Q: What does ML-r²SCAN+rVV10 give for a-P₁₀Te₁₇Se₇₃ (at.%) (remark: a learned potential made the glass)?
A: The formation energy is 0.08 eV/atom.